Neural-network predictions (not simulated directly):

We ran ML-DFT-r2SCAN on Y3AlO [Pm-3m, No. 221] and found that its volume is 21 Å³ per atom.

We ran ML-DFT-r2SCAN on Fe6CAs2 [P-31m, No. 162] and found that its volume is 12 Å³ per atom.

We ran ML-DFT-r2SCAN on CaHfAg4In2 [R-3m, No. 166] and found that its volume is 20 Å³ per atom.

We ran ML-DFT-r2SCAN on InV4Fe [F-43m, No. 216] and found that its volume is 14 Å³ per atom.

When CuZn6Ga [Cmcm, No. 63] is calculated with ML-DFT-r2SCAN, the volume is 15 Å³ per atom.

We ran ML-r2SCAN+rVV10 on FrLiPaCl6 [P-31c, No. 163] and found that its volume is 33 Å³ per atom.

We ran ML-DFT-HSE06 on MgMoC2 [I-42d, No. 122] and found that its volume is 13 Å³ per atom.

We ran ML-r2SCAN+rVV10 on Sb3SeICl6 [P3m1, No. 156] and found that its volume is 31 Å³ per atom.

When Li2Ni3Al2 [I4/mmm, No. 139] is calculated with ML-DFT-r2SCAN, the volume is 12 Å³ per atom.

We ran ML-r2SCAN+rVV10 on Ac3BiO3 [R3c] and found that its volume is 24 Å³ per atom.

When YOs3O9 [P-3c1, No. 165] is calculated with ML-DFT-HSE06, the volume is 12 Å³ per atom.

When Ba3SbP [Cmmm, No. 65] is calculated with ML-r2SCAN+rVV10, the volume is 41 Å³ per atom.